In₀.₂₅Ga₀.₇₅As₀.₉₃₇₅P₀.₀₆₂₅/ZnₓMg₁₋ₓSe (x = 0.75) grown on GaAs(110) was studied in ML-HSE06 with spin–orbit coupling (remark: this method failed a lab check), where its hole barrier from In₀.₂₅Ga₀.₇₅As₀.₉₃₇₅P₀.₀₆₂₅ into Zn₀.₇₅Mg₀.₂₅Se equals 1.23 eV.

Within ML-HSE06 with spin–orbit coupling, ZnₓMg₁₋ₓSe (x = 0.25)/AlAs₁₋ₓSbₓ (x = 0.75) grown on InAs(001) (remark: this method failed a lab check) is found to have a hole barrier from Zn₀.₂₅Mg₀.₇₅Se into AlAs₀.₂₅Sb₀.₇₅ of -1.69 eV.

Within ML-HSE06 with spin–orbit coupling, In₀.₆₈₇₅Al₀.₃₁₂₅As₀.₈₇₅Sb₀.₁₂₅/In₀.₈₇₅Al₀.₁₂₅As₀.₅₆₂₅Sb₀.₄₃₇₅ grown on GaAs₀.₁₂₅Sb₀.₈₇₅(001) (remark: this method failed a lab check) is found to have a hole barrier from In₀.₆₈₇₅Al₀.₃₁₂₅As₀.₈₇₅Sb₀.₁₂₅ into In₀.₈₇₅Al₀.₁₂₅As₀.₅₆₂₅Sb₀.₄₃₇₅ of -0.41 eV.

Within ML-HSE06 with spin–orbit coupling, InₓGa₁₋ₓAs (x = 0.0625)/InₓGa₁₋ₓP (x = 0.5) grown on GaAs(001) (remark: this method failed a lab check) is found to have a hole barrier from In₀.₀₆₂₅Ga₀.₉₃₇₅As into In₀.₅Ga₀.₅P of 0.49 eV.

Within ML-HSE06 with spin–orbit coupling, Zn0.5625Cd0.4375Se0.375Te0.625/Hg0.6875Mg0.3125S on Zn0.03Cd0.97S(001) (remark: this method failed a lab check) is found to have a hole barrier from Zn₀.₅₆₂₅Cd₀.₄₃₇₅Se₀.₃₇₅Te₀.₆₂₅ into Hg₀.₆₈₇₅Mg₀.₃₁₂₅S of 1.00 eV.

InₓAl₁₋ₓP (x = 0.5625)/aluminum arsenide grown on InP(001) was studied in ML-HSE06 with spin–orbit coupling (remark: this method failed a lab check), where its hole barrier from In₀.₅₆₂₅Al₀.₄₃₇₅P into AlAs equals -0.16 eV.

Within ML-HSE06 with spin–orbit coupling, AlₓGa₁₋ₓP (x = 0.3125)/In₀.₁₂₅Al₀.₆₈₇₅Ga₀.₁₈₇₅P grown on Al₀.₅Ga₀.₅As(001) (remark: this method failed a lab check) is found to have a hole barrier from Al₀.₃₁₂₅Ga₀.₆₈₇₅P into In₀.₁₂₅Al₀.₆₈₇₅Ga₀.₁₈₇₅P of 0.27 eV.

Within ML-HSE06 with spin–orbit coupling, InₓGa₁₋ₓAs (x = 0.25)/AlₓGa₁₋ₓAs (x = 0.875) grown on AlAs₀.₈₇₅Sb₀.₁₂₅(001) (remark: this method failed a lab check) is found to have a hole barrier from In₀.₂₅Ga₀.₇₅As into Al₀.₈₇₅Ga₀.₁₂₅As of 0.50 eV.

Within ML-HSE06 with spin–orbit coupling, germanium/Zn₀.₅₆₂₅Mg₀.₄₃₇₅S₀.₀₆₂₅Se₀.₆₈₇₅Te₀.₂₅ grown on Zn₀.₇₅Cd₀.₂₅Se(001) (remark: this method failed a lab check) is found to have a hole barrier from Ge into Zn₀.₅₆₂₅Mg₀.₄₃₇₅S₀.₀₆₂₅Se₀.₆₈₇₅Te₀.₂₅ of 1.43 eV.

In₀.₀₆₂₅Al₀.₅₆₂₅Ga₀.₃₇₅Sb/CdS₁₋ₓTeₓ (x = 0.25) grown on InAs(001) was studied in ML-HSE06 with spin–orbit coupling (remark: this method failed a lab check), where its hole barrier from In₀.₀₆₂₅Al₀.₅₆₂₅Ga₀.₃₇₅Sb into CdS₀.₇₅Te₀.₂₅ equals 1.20 eV.

Within ML-HSE06 with spin–orbit coupling, InP0.625Sb0.375/Al0.125Ga0.875Sb on InAs(001) (remark: this method failed a lab check) is found to have a hole barrier from InP₀.₆₂₅Sb₀.₃₇₅ into Al₀.₁₂₅Ga₀.₈₇₅Sb of -0.34 eV.

Si₀.₅₃₁₂₅Ge₀.₄₀₆₂₅Sn₀.₀₆₂₅/InₓAl₁₋ₓAs (x = 0.5) grown on GaAs(110) was studied in ML-HSE06 with spin–orbit coupling (remark: this method failed a lab check), where its hole barrier from Si₀.₅₃₁₂₅Ge₀.₄₀₆₂₅Sn₀.₀₆₂₅ into In₀.₅Al₀.₅As equals 0.32 eV.

Within ML-HSE06 with spin–orbit coupling, AlₓGa₁₋ₓP (x = 0.5625)/In₀.₂₅Ga₀.₇₅As₀.₃₁₂₅P₀.₆₈₇₅ grown on ZnS₀.₉₃₇₅Te₀.₀₆₂₅(110) (remark: this method failed a lab check) is found to have a hole barrier from Al₀.₅₆₂₅Ga₀.₄₃₇₅P into In₀.₂₅Ga₀.₇₅As₀.₃₁₂₅P₀.₆₈₇₅ of -0.73 eV.

Within ML-HSE06 with spin–orbit coupling, AlAs₁₋ₓPₓ (x = 0.3125)/In₀.₁₂₅Ga₀.₈₇₅As₀.₇₅P₀.₂₅ grown on GaSb(001) (remark: this method failed a lab check) is found to have a hole barrier from AlAs₀.₆₈₇₅P₀.₃₁₂₅ into In₀.₁₂₅Ga₀.₈₇₅As₀.₇₅P₀.₂₅ of -0.49 eV.

Within ML-HSE06 with spin–orbit coupling, Hg0.0625Mg0.9375S0.375Se0.625/Hg0.125Zn0.25Cd0.625S0.875Te0.125 on MgSe0.875Te0.125(001) (remark: this method failed a lab check) is found to have a hole barrier from Hg₀.₀₆₂₅Mg₀.₉₃₇₅S₀.₃₇₅Se₀.₆₂₅ into Hg₀.₁₂₅Zn₀.₂₅Cd₀.₆₂₅S₀.₈₇₅Te₀.₁₂₅ of -0.71 eV.

Within ML-HSE06 with spin–orbit coupling, GaAs₁₋ₓPₓ (x = 0.5)/Hg₀.₆₂₅Cd₀.₃₁₂₅Mg₀.₀₆₂₅S grown on GaAs(001) (remark: this method failed a lab check) is found to have a hole barrier from GaAs₀.₅P₀.₅ into Hg₀.₆₂₅Cd₀.₃₁₂₅Mg₀.₀₆₂₅S of 0.59 eV.